Estimates, from a fitted model

ML-estimated unit-cell parameter c [nm]
LiCs2N (P6/mmm): 0.961
AgCsS (P6_3/mmc): 0.789
PdHf6Se2 (P-62m): 0.3851
ZrAl1.84Co0.16 (P6_3/mmc): 0.801
Sn9Co2Tb (P6/mmm): 0.811
Sc0.97In0.03Mn2TaO6 (R3): 1.493
Rb3Nb5O14 (P31m): 0.749
Fe2.97Mn0.03S (I-4): 0.4790
C14 Laves phase Re2Y: 0.924
Ir2Cr3Nd (P6/mmm): 0.4891
LuMn0.58O3Zn0.42 (P6_3cm): 1.197
CeSi2Ge4Rh (P4/mmm): 0.781
KSr3C2O7F3 (P3_2): 0.833
ZnAgErAs2 (P-3m1): 0.631
Fe2Se3 (R-3c): 0.822
Zr2Cd0.99Pd0.01Pt2 (P4/mbm): 0.3812
FeSc2Si2 (P4/mbm): 0.4031
HgGa2Te4 (I-4): 1.174
HgBaLa2S5 (I4/mcm): 1.427
TlLiO2 (R-3m): 1.521
Pr3CePb2 (P-3m1): 1.117
Bi2LaBrO4 (P4/mmm): 0.916
EuFI0.1Br0.9 (P4/nmm): 0.860
PdMgI6 (R-3): 1.595